1. C₁₆H₈O₈Th in C2/c, no. 15: ML-r²SCAN ε_elec from r2SCAN 3.1
2. RbTlCl₄ in P2₁/c, no. 14: ML-HSE06 ε∞ 2.9
3. InGeSiAs in Pmn21: ML-r²SCAN ε∞ 13
4. Bi₂Te₂O₉ in Pbcn, no. 60: ML-r²SCAN ε_elec from r2SCAN 4.8
5. SeH₃LiO₃ in Pna2₁, no. 33: ML-r2SCAN and r2SCAN+rVV10 ε∞ 2.6
6. TlMgSbS3 in P21/m: ML-HSE06 ε∞ 7.6
7. Sm₂GaSbO₇ in Imma, no. 74: ML-HSE06, on the structure from r2SCAN ε∞ 3.9
8. TlAg₂P₃S₁₂ in C2, no. 5: ML-r²SCAN ε_elec from r2SCAN 6.6
9. Ba₂La₂Ge₂O₉ in P-31m, no. 162: ML-r2SCANh ε∞ 3.6
10. Mg₂SeS in Pmc2₁, no. 26: ML-r2SCAN and HSE06 ε∞ 4.0
11. Zn₂VO(SbO₄)₂ in I4cm, no. 108: ML-r2SCAN+U and HSE06 ε∞ 3.9
12. Be₂Sn₂AsP₃ in C2, no. 5: ML-r²SCAN ε_elec from r2SCAN 10